tetragonal Ca5Cr5Cu2AsPd (No. 140) by ML-DFT-r2SCAN => volume 20.7 Å³ per atom
cubic Ti2MoNi (No. 225) by ML-DFT-r2SCAN => volume 14.4 Å³ per atom
Ca18PdTi6Ge2O36 (Fmmm) by ML-DFT-r2SCAN => volume 12.3 Å³ per atom
rhombohedral Ag7SnTe6 (No. 146) by ML-r²SCAN+rVV10 => volume 25.8 Å³ per atom